ML-r²SCAN, without spin-orbit coupling, over all directions gives Si3RuC4 (P21/m) a mean electron effective mass of 0.52 m_e.
ML-r²SCAN with HSE06 band edges gives Nb3Pt on SiGe(110) (remark: this method failed a lab check) an electron barrier of 0.61 eV.
ML-hybrid DFT (HSE06) gives amorphous Mg40Ta32Al28 oxide (remark: a learned potential made the glass) a predicted gap with tail states of 5.06 eV.
ML-DFT (r2SCAN) predicts that one manganese and one germanium atom with their lattice sites swapped in B20 MnGe (charge: 0) has an energy to exchange two nearby atoms of 1.77 eV.
ML-DFT (r2SCAN) predicts that tetragonal CaHo2PtO5 (P4/mbm, No. 127) has a formation energy of -2.96 eV/atom.
ML-DFT (r2SCAN) gives the (011) surface of LuBe4C2N (P21/m) an ionization energy of 3.43 eV.
ML-r²SCAN+rVV10 gives Bi4Se3 (0001) (R-3m) on ZnS (110) (F-43m) (remark: this method failed a lab check) a work of separation of 0.27 J/m².
ML-DFT (r2SCAN) gives amorphous Sb18Ge9S73 (remark: a learned potential made the glass) a static dielectric constant of 10.6.
ML-r²SCAN+rVV10 gives amorphous Sn73Ge11In8Zn8 oxide (remark: a learned potential made the glass) a formation energy of -1.72 eV/atom.
ML-r²SCAN with hybrid band edges predicts that amorphous Al2Mg2O5 on InSb (remark: a learned potential made the glass; this method failed a lab check) has an electron barrier of 3.16 eV.
ML-DD-RSH-CAM with spin-orbit coupling predicts that monoclinic ZnSn2Cl6 (C2/c, No. 15) has a predicted band gap of 5.15 eV.
ML-r²SCAN+rVV10 gives amorphous Ge35La33Ti32 oxide (remark: a learned potential made the glass) a density of 4.96 g/cm³.
ML-r²SCAN+rVV10 with HSE06 band edges predicts that an YCuO2 (11-20) (P63/mmc)/KAs (001) (P212121) junction has a valence offset (film less substrate) of -1.73 eV.
ML-DFT (r2SCAN) gives the CuS/BeTe (110) contact an interface energy of 0.36 J/m².
ML-DFT (r2SCAN) gives ErCu3O2(SO3)2Br (Pmmn) (remark: without LO-TO splitting) a highest zone-center phonon frequency of 1099 cm-1.
an ML model of the study of a defect (r²SCAN, against HSE06's band edges) gives H in an interstitial position in rhombohedral CaAl2Si2As2 (R-3m, No. 166) (remark: further charges may be stable) a defect's formation energy in mid-gap, under the growth that favours it of 1.21 eV.